Estimated by a model fitted to DFT

[ML-estimated HSE06] monoclinic HfO2 (P21/c), Ta_Hf-Li_i complex: binding energy evaluated at mid-gap = -0.13 eV